Estimates, from a fitted model

Columns: ML-estimated band gap [eV]; ML-estimated thermal conductivity [W m⁻¹ K⁻¹]
TiMn8Nb4Ni2O22: 2.31 2.35
Zn₀.₉₉Bi₀.₀₁S: 3.55 13.6
NdO₆TaZr: 4.27 2.60
Eu2O2.1Se0.9: 1.76 2.98
Sn4S9: 2.15 3.68
Mg0.95Ca0.05O: 7.55 16.7
HHg₂O₄P (Pbam, orthorhombic): 3.15 1.26
YSeAl₀.₈B₀.₂O₂ (Cmc2₁, orthorhombic): 3.37 2.77
As₃IMg₂: 1.65 1.68
Ca3CuIr2O9: 0.30 3.24
Al0.94Ga0.06P (Imm2): 2.45 26.0
Cs₂MgSe₈Si₃: 2.90 0.65
YB(SbO4)2: 3.63 4.72
AgAuS₄: 1.26 1.59
RbEr2Ag3S5: 2.38 0.75
Cl₃HgK: 3.77 0.51